Rough figures, taken from calculations and perturbed at random

At the approximate HSE06 level, a nearest-neighbor pair of N on the O site and C at a N site in orthorhombic Si2N2O shows a transition level above valence band (+2/+1) of 0.26 eV. According to approximate r2SCAN, interstitially diffusing Cu, q = +2 in TiO2 (rutile, unpaired electrons: 1) has a rate-limiting migration barrier (along [0 0 1]) of 0.3 eV. At the approximate r2SCAN level, diffusing Ti interstitials in charge state +1 in BAs (zinc-blende, unpaired electrons: 3) (remark: If the spin changes on the way, to 1 unpaired electrons, the barrier in r2SCAN could be as low as 2.75 eV; If the spin changes on the way, to 1 unpaired electrons, the barrier in HSE06 could be as low as 2.76 eV) shows a migration barrier (in all three dimensions) of 3.05 eV. According to approximate HSE06, Au on the Si sublattice immediately neighbouring Ga at a site normally held by Si in silicon has an association energy for Au_Si(+1) + Ga_Si(-1) → Au_Si–Ga_Si(0) of 1.21 eV.